Surrogate-model predictions

Q: What does ML-r2SCAN+rVV10 give for a trigonal Sc2C(10-10)/cubic ThN(100) junction?
A: The work of separation per unit area is 1.67 J/m2.

Q: What does ML-r2SCAN+rVV10 give for a cubic Ge(110)/orthorhombic NdRhO3(001) junction?
A: The work of separation per unit area is 2.06 J/m2.

Task: estimate the ML-r2SCAN+rVV10 result for a cubic LaSn3(111)/orthorhombic PdSi(011) junction.
Answer: work of separation per unit area 1.82 J/m2

Task: estimate the ML-r2SCAN+rVV10 result for a tetragonal Hf3Si2(100)/tetragonal Ga2AsP(100) [zincblende (110)] junction (remark: this method failed a lab check: work of separation).
Answer: work of separation per unit area 2.44 J/m2

Q: What does ML-r2SCAN+rVV10 give for Fm-3m CoSi2(110) on R-3 ZnPtF6(01-12) (remark: this method failed a lab check: work of separation)?
A: The work of separation per unit area is 1.47 J/m2.

Task: estimate the ML-r2SCAN+rVV10 result for Cmcm TiSi2(021) on R-3m YOF(01-12) (remark: this method failed a lab check: work of separation).
Answer: work of separation per unit area 0.82 J/m2

Task: estimate the ML-r2SCAN+rVV10 result for a hexagonal HfB2(0001)/cubic ZrRh3(111) junction.
Answer: work of separation per unit area 5.36 J/m2

Task: estimate the ML-r2SCAN+rVV10 result for a tetragonal Nb5Te4(110)/hexagonal Si3N4(10-10) junction (remark: this method failed a lab check: work of separation).
Answer: work of separation per unit area 1.07 J/m2

Task: estimate the ML-r2SCAN+rVV10 result for an orthorhombic VB(111)/cubic MgO(100) junction (remark: this method failed a lab check: work of separation).
Answer: work of separation per unit area 0.8 J/m2

Task: estimate the ML-r2SCAN+rVV10 result for a tetragonal SrMoO4(001)/rhombohedral NaInS2(10-14) junction.
Answer: work of separation per unit area 0.68 J/m2

Task: estimate the ML-r2SCAN+rVV10 result for Pm-3m TbHg(111) on P63/mmc Mo2GaC(0001).
Answer: work of separation per unit area 3.72 J/m2

Q: What does ML-r2SCAN+rVV10 give for a cubic TiRu(110)/orthorhombic Nb3B4(001) junction?
A: The work of separation per unit area is 4.46 J/m2.

Q: What does ML-r2SCAN+rVV10 give for a cubic ZrB12(100)/orthorhombic Rh2O3(100) junction (remark: this method failed a lab check: work of separation)?
A: The work of separation per unit area is 3.95 J/m2.

Q: What does ML-r2SCAN+rVV10 give for a monoclinic TaSe3(001)/cubic ZrCoBi(110) junction (remark: this method failed a lab check: work of separation)?
A: The work of separation per unit area is 1.27 J/m2.

Q: What does ML-r2SCAN+rVV10 give for a cubic AlSb(110)/cubic BP(100) junction?
A: The work of separation per unit area is 1.64 J/m2.

Task: estimate the ML-r2SCAN+rVV10 result for an orthorhombic BeO2H2(001)/cubic TbNiSb(100) junction.
Answer: work of separation per unit area 1.11 J/m2